These calculated values have been blurred a little, so none is exact

At the approximate DFT-r2SCAN level, diffusion of the Al(Zr)-v(Zr) complex in tetragonal ZrO₂ (No. 137) (net charge -5) (remark: The guest and the vacancy have formal charges of one sign, so they may repel, and be kept together only by the definition; With this defect the whole of the smaller supercell can distort from the tetragonal structure, and fall in r2SCAN by 0.8 eV; The lowest form's or the saddle's largest moves, in the smaller cell and then in HSE06, add up to over 0.8 Å, so HSE06's value is less sure) shows a migration barrier (along [0 0 1]) of 2.08 eV.